Surrogate-model predictions

Calculations on Ba on Zr's site next to W on Zr's site in monoclinic ZrO2 in P21/c with ML-estimated HSE (remark: shallow levels aren't counted) yield a transition level below conduction band (+3/+2) of 4.94 eV.